{"compound": "Co₂Ga₃ZnSc₆O₁₆", "space_group": "Pc", "method": "ML-r²SCAN, quasi-harmonic to first order", "direction-averaged linear expansion coefficient α_L(300 K) computed with the r2SCAN functional [ppm/K]": 7.2}
{"compound": "VGa8Te8Pb2", "space_group": "P1", "method": "ML-r2SCAN", "average linear thermal expansivity at T = 300 K [ppm/K]": 10.4}
{"compound": "Cu₆Ge₅", "space_group": "C2/c", "method": "ML-r²SCAN, quasi-harmonic to first order", "direction-averaged linear expansion coefficient α_L(300 K) computed with the r2SCAN functional [ppm/K]": 17.8}
{"compound": "NaY2AgS4", "space_group": "Imma", "method": "ML-r²SCAN, quasi-harmonic to first order", "direction-averaged linear expansion coefficient α_L(300 K) computed with the r2SCAN functional [ppm/K]": 16.6}
{"compound": "Ni₃Mo₂Nd₂", "space_group": "P2₁/c", "method": "ML-r²SCAN, quasi-harmonic to first order", "direction-averaged linear expansion coefficient α_L(300 K) computed with the r2SCAN functional [ppm/K]": 9.4}
{"compound": "Ti₆RbN₈", "space_group": "P2₁/m", "method": "ML-r²SCAN, quasi-harmonic to first order", "direction-averaged linear expansion coefficient α_L(300 K) computed with the r2SCAN functional [ppm/K]": 9.3}
{"compound": "In5Ir3", "space_group": "P63/mcm", "method": "ML-r2SCAN", "average linear thermal expansivity at T = 300 K [ppm/K]": 11.4}
{"compound": "CaMgV2Ru2O9", "space_group": "R3", "method": "ML-r²SCAN, quasi-harmonic to first order", "direction-averaged linear expansion coefficient α_L(300 K) computed with the r2SCAN functional [ppm/K]": 6.6}
{"compound": "Zr₅Te₄", "space_group": "I4/m", "method": "ML-r2SCAN", "average linear thermal expansivity at T = 300 K [ppm/K]": 10.9}
{"compound": "GaMnCo₂", "space_group": "Fm3̄m", "method": "ML-r²SCAN, quasi-harmonic to first order", "direction-averaged linear expansion coefficient α_L(300 K) computed with the r2SCAN functional [ppm/K]": 12.3}
{"compound": "Pa3Co4SbO16", "space_group": "R3m", "method": "ML-r²SCAN, quasi-harmonic to first order", "direction-averaged linear expansion coefficient α_L(300 K) computed with the r2SCAN functional [ppm/K]": 5.3}
{"compound": "BiCu₂Ta₇O₂₀", "space_group": "Pna2₁", "method": "ML-r²SCAN, quasi-harmonic to first order", "direction-averaged linear expansion coefficient α_L(300 K) computed with the r2SCAN functional [ppm/K]": 4.6}
{"compound": "NdFe₂SiAu", "space_group": "C2", "method": "ML-r²SCAN, quasi-harmonic to first order", "direction-averaged linear expansion coefficient α_L(300 K) computed with the r2SCAN functional [ppm/K]": 11.1}
{"compound": "ZnLiRbSe₂", "space_group": "I4̄m2", "method": "ML-r²SCAN+rVV10, quasi-harmonic to first order", "direction-averaged linear expansion coefficient α_L(300 K) computed with the r2SCAN functional [ppm/K]": 22.1}
{"compound": "V2CrMnSi", "space_group": "R3m", "method": "ML-r²SCAN, quasi-harmonic to first order", "direction-averaged linear expansion coefficient α_L(300 K) computed with the r2SCAN functional [ppm/K]": 9.1}
{"compound": "K4V2O7", "space_group": "P212121", "method": "ML-r2SCAN", "average linear thermal expansivity at T = 300 K [ppm/K]": 23.0}
{"compound": "ZrBeO₄", "space_group": "Pmn2₁", "method": "ML-r²SCAN, quasi-harmonic to first order", "direction-averaged linear expansion coefficient α_L(300 K) computed with the r2SCAN functional [ppm/K]": 4.1}
{"compound": "Si₃W₂O₁₂", "space_group": "P4̄m2", "method": "ML-r²SCAN, quasi-harmonic to first order", "direction-averaged linear expansion coefficient α_L(300 K) computed with the r2SCAN functional [ppm/K]": 3.0}
{"compound": "In16GaSe15", "space_group": "I-43m", "method": "ML-r²SCAN+rVV10, quasi-harmonic to first order", "direction-averaged linear expansion coefficient α_L(300 K) computed with the r2SCAN functional [ppm/K]": 8.0}
{"compound": "Ti3GaC4", "space_group": "Pm-3m", "method": "ML-r2SCAN", "average linear thermal expansivity at T = 300 K [ppm/K]": 8.2}
{"compound": "Al₅Sc₆", "space_group": "Ibam", "method": "ML-r²SCAN, quasi-harmonic to first order", "direction-averaged linear expansion coefficient α_L(300 K) computed with the r2SCAN functional [ppm/K]": 11.4}
{"compound": "InSi₄P", "space_group": "C2", "method": "ML-r²SCAN, quasi-harmonic to first order", "direction-averaged linear expansion coefficient α_L(300 K) computed with the r2SCAN functional [ppm/K]": 4.4}
{"compound": "Li₃KS₂", "space_group": "P3̄m1", "method": "ML-r²SCAN+rVV10", "average linear thermal expansivity at T = 300 K [ppm/K]": 26.0}
{"compound": "tristrontium aluminate", "space_group": "I4/mmm", "method": "ML-r²SCAN+rVV10, quasi-harmonic to first order", "direction-averaged linear expansion coefficient α_L(300 K) computed with the r2SCAN functional [ppm/K]": 10.5}